# ML estimates for possibly hypothetical materials

Compound, Space group, Theory, Conduction spin splitting [meV]
Zr(SO3)2, Cmm2, ML-r2SCAN with spin–orbit coupling, 0
FrRb2Be2H9N2, "C2, no. 5", ML-r2SCAN with spin–orbit coupling, 0
Cs12K8Rb3NaI24, Pm, ML-r2SCAN with spin–orbit coupling, 0
Th2H7N3O3, "Cm, no. 8", ML-r2SCAN with spin–orbit coupling, 1
C10H16F6P10O2Sn, "P-1, no. 2", ML-r2SCAN with spin–orbit coupling, 0
lanthanum stannate, "P-1, no. 2", ML-r2SCAN with spin–orbit coupling, 0
Sr2ZnSeO6, "I4/m, no. 87", ML-r2SCAN with spin–orbit coupling, 0
Ag9Si2O8(PO3), "P1, no. 1", ML-r2SCAN with spin–orbit coupling, 0
strontium yttrium oxide Sr2Y2O5, "P4/mmm, no. 123", ML-r2SCAN with spin–orbit coupling, 0
NaCl-type sodium iodide, -, ML-r2SCAN with spin–orbit coupling, 0
Y2NBr2Cl, Pna21, ML-r2SCAN with spin–orbit coupling, 0
thallium lithium magnesium sulfide TlLiMg2S4, "I-42m, no. 121", ML-r2SCAN with spin–orbit coupling, 0
potassium metasilicate, "P6_3/mmc, no. 194", ML-r2SCAN with spin–orbit coupling, 0
gallaborane, "C2/c, no. 15", ML-r2SCAN with spin–orbit coupling, 0
Zr2ON2, "C2/m, no. 12", ML-r2SCAN with spin–orbit coupling, 0
strontium samarium indium oxide Sr3SmInO6, "R-3c, no. 167", ML-r2SCAN with spin–orbit coupling, 0